Throughout this document, values are a machine-learned model's estimates of what the named functional would produce, not calculations or measurements. Some random noise has been added.

Surrogate HSE06 puts the defect-defect binding energy for a complex of a single F atom replacing Si and the Cd-on-Si substitution at nearest-neighbour separation in Si (remark: all defects neutral) at 2.34 eV.
What does surrogate HSE06 give for the pair binding energy (energy of the isolated neutral defects minus that of the neutral pair) of a complex of a vacant Y site and Ca on the Y sublattice at nearest-neighbour separation in Y2O3? -1.3 eV.
For reference, the surrogate HSE06 neutral-state binding energy for a single Ca atom replacing Si and one As atom in place of a host Si atom side by side in silicon is about 2.0 eV.
For a layer of Ca(111) on a substrate of Al-ended 211 MAX-type V2AlC(0001) with a sheet density of 9.6e14 F atoms per cm² sandwiched between them (remark: this method has passed no lab check, and failed one on pairs that react), the surrogate r2SCAN+rVV10 relaxed adhesion energy (work per area to split the interface, minimized over which surface keeps the impurity) is about 1.52 J/m2.
Our surrogate HSE06 estimate of the neutral-state binding energy for N substituting for Si and Co at a site normally held by Ge side by side in SiGe, ordered as zinc blende (the real alloy is random) is 1.4 eV.
Estimated defect-pair binding energy (all species neutral, positive for attraction) for Nb on the Ti sublattice directly beside interstitial Zn in rutile TiO2 (surrogate HSE06): 0.32 eV.
Estimated complex binding energy (sum of the two neutral formation energies minus that of the neutral pair) for one Sb atom in place of a host As atom in the first coordination shell of interstitial Ni in BAs (F-43m) (surrogate HSE06): 0.28 eV.
[surrogate HSE06] The complex binding energy (sum of the two neutral formation energies minus that of the neutral pair) for the Ta_Si substitutional defect in the first coordination shell of interstitial Co in SiGe, ordered as zinc blende (the real alloy is random) is about 1.3 eV.
What does surrogate r2SCAN give for the relaxed separation energy per unit area of the Ga(010)/FeSi-type CoSi(001) stack with 11.5 F atoms per square nanometre between the layers (remark: not checked against measurements)? about 0.9 J/m².
For the interstitial binding energy (relative to the existing neutral cluster and a distant neutral interstitial, positive if bound) for an interstitial O atom held at a complex of one vacancy and three Se on adjoining lattice sites in Si, the surrogate HSE06 value is about 1.2 eV.
Property: binding energy (drop in energy from two distant neutral defects to one neutral pair); system: the first-neighbour pair formed by a single Cr interstitial and Ag at an interstitial site in silicon; surrogate HSE06 value: 0.5 eV.
Within the surrogate HSE06 approximation, the pair binding energy for a substitutional Ta atom and substitutional Mg on the Si site side by side in silicon (remark: all defects neutral) takes the value about 2.4 eV.
Surrogate HSE06 neutral binding energy (referenced to the two isolated neutral defects, positive if pairing is favoured) for the first-neighbour pair formed by Sr substituting for Si and Br on the Si sublattice in SiGe (F-43m): 1.6 eV.
When Nb(110) deposited over 12.9 N atoms per square nanometre on Si-ended X1 oxyorthosilicate-type La2SiO5(010) (remark: not checked against measurements) is treated with surrogate r2SCAN, the relaxed interfacial work of separation is about 1.16 J/m2.
Modelling interstitial Mo at the interface that Si(111) forms with LaCu2 (remark: an idealized interface) with surrogate r2SCAN, one finds that the dopant segregation energy (best interface site relative to the semiconductor interior, negative if the interface is preferred) is about -2.2 eV.
